Calculated results with some random noise added

baddeleyite (ZrO2), Ga in place of one Zr atom next to Ti on the Zr site
functional: approximate HSE06
remark: the host may rearrange around Ga_Zr–Ti_Zr(+1); the host may rearrange around Ga_Zr–Ti_Zr(+2)
transition level above valence band (+2/+1): 0.33 eV

baddeleyite-type HfO2, S on O's site next to interstitial N
functional: approximate HSE06
remark: S_O–N_i(+3) can rearrange into a lower defect; S_O–N_i can rearrange into a lower defect; N_i can rearrange into a lower defect; a level of S_O–N_i may be missing
binding energy associated with S_O(+2) + N_i(+1) → S_O–N_i(+3): 1.13 eV

HfZrO4 (space group Pc), La_Zr substitutional defect adjacent to an empty O lattice site, an ordered alloy
functional: approximate HSE06
binding energy of the pair in charge state +1: 1.25 eV

α-Al2O3, Mg_Al-Si_Al pair
functional: approximate HSE06
E(0/-2) − E_VBM: 7.48 eV

bixbyite In2O3 (space group Ia-3), first-neighbour pair formed by Al occupying one In site and Si occupying one In site
functional: approximate HSE06
+2/+1 thermodynamic level (from VBM): 0.88 eV

hexagonal GaN, Ca on Ga's site next to Zn on Ga's site
functional: approximate HSE06
binding energy for all-neutral constituents: 0.28 eV

4H-SiC (space group P63mc), beryllium in place of one silicon atom next to phosphorus replacing a silicon atom
functional: approximate HSE06
association energy for Be_Si(-2) + P_Si(+1) → Be_Si–P_Si(-1): 1.06 eV

alpha-quartz SiO2 (space group P3221), Ga_Si substitutional defect immediately neighbouring interstitial H
functional: approximate HSE06
+1/0 thermodynamic level (from VBM): 0.17 eV

anatase TiO2, Mg on Ti's site next to Mg on Ti's site
functional: approximate HSE06
remark: the host may rearrange around Mg_Ti–Mg_Ti(0); the host may rearrange around Mg_Ti–Mg_Ti(-1)
transition level above valence band (0/-1): 0.97 eV

diamond cubic Si (space group Fd-3m), nearest-neighbour pair of one Au atom in place of a host Si atom and a single Na interstitial
functional: approximate HSE06
transition level above valence band (+1/0): 0.07 eV